1. Mg2CdBeSe4(100) (space group I-42m), from the bulk band edges: ML-HSE06 IP 6.81 eV
2. CsAg2InS3(010) (space group P21/c), from the bulk band edges: ML-HSE06 IP 5.56 eV